Machine-learning estimates for possibly hypothetical materials (not calculations).

Compound  Space group  Functional  Hole mass [m_e]
AuCrSe$_2$  No. 160  ML-r2SCAN meta-GGA  0.81
Ba$_6$NbCd$_2$SbO$_{14}$  No. 146  ML-r2SCAN meta-GGA  3.2
MgV(CO$_3$)$_2$  No. 148  ML-r²SCAN+U  23.4
TlPO$_4$·H$_2$O  No. 2  ML-r2SCAN meta-GGA  4.4
Tl$_2$(OH)Br  No. 11  ML-r²SCAN+rVV10  0.87
KLi$_2$ScBr$_6$  No. 5  ML-r²SCAN+rVV10  3.3
Ba6TiMn4PtO18  R3m  ML-r²SCAN+U  8.3
HfUAg$_3$SeO$_{10}$  No. 156  ML-r2SCAN meta-GGA  4.7
Al(SeO$_4$)F  No. 15  ML-r²SCAN+U  3.5
Ca4MoO6  C2/c  ML-r²SCAN+U  8.3
Ca$_4$SiSn$_6$Se$_{12}$  No. 160  ML-r²SCAN+rVV10  0.45
Na2PbSnS4  P2/c  ML-r²SCAN+rVV10  0.63